Surrogate-model predictions

Within ML-r2SCAN+rVV10, the rhombohedral RbHoO2 (10-14)/trigonal SiO2 (10-11) interface is found to have a work of interfacial separation of 1.79 J m-2.

Within ML-r2SCAN+rVV10, the tetragonal TiAl (110)/tetragonal MoB (001) interface is found to have a work of interfacial separation of 4.14 J m-2.

Within ML-r2SCAN+rVV10, the trigonal Si3N4 (10-10)/cubic CaF2 (110) interface is found to have a work of interfacial separation of 1.81 J m-2.

the cubic Cr3Si (110)/cubic TaRuSb (110) interface was studied in ML-r2SCAN+rVV10 (remark: this method failed a lab check: work of separation), where its work of interfacial separation equals 4.36 J m-2.

Within ML-r2SCAN+rVV10, the hexagonal NiSb (10-10)/hexagonal NbSe2 (0001) interface is found to have a work of interfacial separation of 0.52 J m-2.

Within ML-r2SCAN+rVV10, the hexagonal AlTi4N3 (0001)/hexagonal Tl (10-11) interface is found to have a work of interfacial separation of 2.46 J m-2.

I4/m Ti5Se4(100) on P6/mmm LaZn5(11-21) was studied in ML-r2SCAN+rVV10, where its work of interfacial separation equals 1.19 J m-2.

the orthorhombic SiSe2 (010)/tetragonal GeO2 (110) interface was studied in ML-r2SCAN+rVV10, where its work of interfacial separation equals 0.27 J m-2.

Within ML-r2SCAN+rVV10, the hexagonal AlB2 (10-11)/cubic TiTc (100) interface is found to have a work of interfacial separation of 4.79 J m-2.

Within ML-r2SCAN+rVV10, the cubic GeTe (111)/hexagonal GaS (0001) interface is found to have a work of interfacial separation of 0.22 J m-2.

P-3m1 TiTe2(0001) on Pbam Y4C5(110) was studied in ML-r2SCAN+rVV10, where its work of interfacial separation equals 1.22 J m-2.

Pm-3m SrTl(111) on Fd-3m C(111) was studied in ML-r2SCAN+rVV10 (remark: this method failed a lab check: work of separation), where its work of interfacial separation equals 2.36 J m-2.

the tetragonal Sn (110)/cubic Cr (100) interface was studied in ML-r2SCAN+rVV10, where its work of interfacial separation equals 2.38 J m-2.

Within ML-r2SCAN+rVV10, Cu(001) on YTaO4(010) (M′-fergusonite structure) (remark: this method failed a lab check: a work of adhesion's change between two substrates) is found to have a work of separation (WoS) of 0.87 J m-2.

Fm-3m Fe3Al(100) on Cmcm CaAg(001) was studied in ML-r2SCAN+rVV10, where its work of interfacial separation equals 2.01 J m-2.

Within ML-r2SCAN+rVV10, the cubic TiC (100)/rhombohedral Sb2Te3 (0001) interface (remark: this method failed a lab check: work of separation) is found to have a work of interfacial separation of 0.46 J m-2.

Within ML-r2SCAN+rVV10, the cubic Al (111)/rhombohedral Al2O3 (11-23) interface (remark: this method failed a lab check: work of separation) is found to have a work of interfacial separation of 1.47 J m-2.

the trigonal CaMg2As2 (0001)/tetragonal BaCu2O2 (100) interface was studied in ML-r2SCAN+rVV10, where its work of interfacial separation equals 1.3 J m-2.

P6/mmm BaAg5(10-10) on I4/mmm TaNi2(112) was studied in ML-r2SCAN+rVV10, where its work of interfacial separation equals 2.64 J m-2.

NiAl(110) on Si-ended La2SiO5(010) (X1 oxyorthosilicate structure) was studied in ML-r2SCAN+rVV10 (remark: this method failed a lab check: a work of adhesion's change between two substrates), where its work of separation (WoS) equals 1.01 J m-2.

Sn (100) deposited on Al2O3 (11−20) (corundum structure) was studied in ML-r2SCAN+rVV10 (remark: this method failed a lab check: a work of adhesion's change between two substrates), where its work of separation (WoS) equals 0.57 J m-2.

Pm-3m TiRe(111) on I4/mmm Mn2Au(103) was studied in ML-r2SCAN+rVV10, where its work of interfacial separation equals 3.62 J m-2.

the hexagonal MoC (10-10)/cubic BaSnO3 (100) interface was studied in ML-r2SCAN+rVV10 (remark: this method failed a lab check: work of separation), where its work of interfacial separation equals 1.78 J m-2.

Within ML-r2SCAN+rVV10, the cubic YPt2 (111)/cubic VIr3 (111) interface is found to have a work of interfacial separation of 4.26 J m-2.